Estimated by a model fitted to DFT

{"formula": "P4_2/mnm MgH2(100)/P4/nmm PrSF(001) junction", "xc": "ML-r2SCAN+rVV10", "work of interfacial separation [J/m^2]": 0.66}
{"formula": "Mo2C(101)/Sr(001) interface", "xc": "ML-r2SCAN+rVV10", "remark": "this method has passed no lab check, and failed one on pairs that react", "work of separation (WoS) [J/m^2]": 1.92}
{"formula": "B-ended TiB2(0001)/Zn(0001) interface", "xc": "ML-r2SCAN+rVV10", "remark": "this method has passed no lab check, and failed one on pairs that react", "work of separation (WoS) [J/m^2]": 2.53}
{"formula": "Bi2O3(−101)/Al(001) interface", "xc": "ML-r2SCAN+rVV10", "remark": "this method failed a lab check: a work of adhesion's change between two substrates", "work of separation (WoS) [J/m^2]": 1.11}
{"formula": "P4/mmm NbRu(111)/I4/mmm Ba2SnO4(001) junction", "xc": "ML-r2SCAN+rVV10", "remark": "this method failed a lab check: work of separation", "work of interfacial separation [J/m^2]": 2.09}
{"formula": "Imm2 Cu2GeTe3(010)/R-3m NiCl2(0001) junction", "xc": "ML-r2SCAN+rVV10", "remark": "this method failed a lab check: work of separation", "work of interfacial separation [J/m^2]": 0.23}
{"formula": "Fd-3m TiW(110) [bcc (110)]/P6_3/mmc MoTe2(0001) junction", "xc": "ML-r2SCAN+rVV10", "remark": "this method failed a lab check: work of separation", "work of interfacial separation [J/m^2]": 1.47}
{"formula": "P6_3/mmc Co(0001)/P4/nmm InBi(001) junction", "xc": "ML-r2SCAN+rVV10", "work of interfacial separation [J/m^2]": 1.28}
{"formula": "I4_1/a CaWO4(112)/Ibam Ba2ZnSb2(010) junction", "xc": "ML-r2SCAN+rVV10", "work of interfacial separation [J/m^2]": 0.75}
{"formula": "Pm-3n V3Sb(110)/I-42d SiO2(110) junction", "xc": "ML-r2SCAN+rVV10", "remark": "this method failed a lab check: work of separation", "work of interfacial separation [J/m^2]": 2.78}
{"formula": "Cmcm NbB(010)/P4_2/mnm MgF2(101) junction", "xc": "ML-r2SCAN+rVV10", "remark": "this method failed a lab check: work of separation", "work of interfacial separation [J/m^2]": 0.92}
{"formula": "Fd-3m Mg2GeO4(111)/P-3m1 Cs2PtC2(10-10) junction", "xc": "ML-r2SCAN+rVV10", "work of interfacial separation [J/m^2]": 0.79}